Estimates for ideal, clean interfaces

## TaN(101̄1) [P6̄m2] grown on SrPd₂(110)
ML-r2SCAN+rVV10 results
work of separation: 3.21 J/m²

## orthorhombic BaTiO₃(100) grown on LiCoO₂(101̄4)
ML-r2SCAN+rVV10 results
work of separation: 2.61 J/m²

## Fm-3m Ac(111) on Fm-3m Yb(111)
ML-r2SCAN+rVV10 results
work of separation: 1.49 J/m²

## P63/mmc AgAlO2(10-10) on F-43m SiGe(110)
ML-r2SCAN+rVV10 results
work of separation: 1.08 J/m²

## Ta₅Si₃(211) grown on Th(100)
ML-r2SCAN+rVV10 results
work of separation: 3.13 J/m²

## Ga(111) grown on BaZrO₃(110)
ML-r2SCAN+rVV10 results
remark: this method failed a lab check: work of separation
work of separation: 1.26 J/m²

## NbAu₂(101̄0) grown on RhSi(100)
ML-r2SCAN+rVV10 results
work of separation: 4.01 J/m²

## Nb₂GaC(0001) grown on HfTe₅(010)
ML-r2SCAN+rVV10 results
work of separation: 2.28 J/m²

## P-6m2 WN(10-10) on Im-3m Ta(110)
ML-r2SCAN+rVV10 results
work of separation: 4.43 J/m²

## Mo₂N(101) grown on TiRu(110)
ML-r2SCAN+rVV10 results
work of separation: 4.66 J/m²

## hexagonal NbN(101̄0) grown on BaMg₂P₂(101̄1)
ML-r2SCAN+rVV10 results
remark: this method failed a lab check: work of separation
work of separation: 0.84 J/m²

## Ni(110) grown on IrGe(001)
ML-r2SCAN+rVV10 results
work of separation: 3.59 J/m²

## fcc Co(111) grown on NdSe(100)
ML-r2SCAN+rVV10 results
work of separation: 2.15 J/m²

## Ho(101̄0) grown on PtSi(011)
ML-r2SCAN+rVV10 results
work of separation: 3.89 J/m²

## SiGe(110) grown on K₂SnCl₆(110)
ML-r2SCAN+rVV10 results
work of separation: 0.69 J/m²

## Im-3m W(110) on P21/c Sr2B2O5(101)
ML-r2SCAN+rVV10 results
remark: this method failed a lab check: work of separation
work of separation: 0.38 J/m²

## CuAl(112̄) grown on NbSe₂(0001)
ML-r2SCAN+rVV10 results
work of separation: 1.25 J/m²

## Pm-3m LaPb3(110) on Immm Nb3B4(001)
ML-r2SCAN+rVV10 results
work of separation: 2.53 J/m²

## TiRu(100) grown on W₂C(111)
ML-r2SCAN+rVV10 results
work of separation: 4.76 J/m²

## Cu₃Sn(100) grown on RbHoSe₂(101̄4)
ML-r2SCAN+rVV10 results
remark: this method failed a lab check: work of separation
work of separation: 0.65 J/m²

## AgIn₅Se₈(001) grown on Pb₂ZrTiO₆(110) [perovskite (100)]
ML-r2SCAN+rVV10 results
work of separation: 0.68 J/m²

## RbTmO₂(101̄4) grown on CuGaS₂(110)
ML-r2SCAN+rVV10 results
work of separation: 0.76 J/m²

## LaLuO₃(001) grown on ScF₃(110)
ML-r2SCAN+rVV10 results
work of separation: 1.99 J/m²

## SrAl₄O₇(001) grown on RbTbSe₂(101̄4)
ML-r2SCAN+rVV10 results
work of separation: 0.8 J/m²